Machine-learning estimates, not calculations

At the surrogate HSE06 level, a defect pair of a substitutional B impurity at the La site and a substitutional Ca impurity at the La site in rhombohedral perovskite LaAlO3 (remark: shallow levels aren't counted) shows an ε(1+/0) − E_v of 0.54 eV.
At the surrogate HSE06 level, a defect pair of a substitutional Ga impurity at the Zr site and a substitutional P impurity at the O site in ordered Hf0.5Zr0.5O2 [Pc] (ordered alloy) shows a binding energy E_b (Ga_Zr^1- + P_O^5+ ⇌ (Ga_Zr–P_O)^4+, energy released on pairing) of 2.89 eV.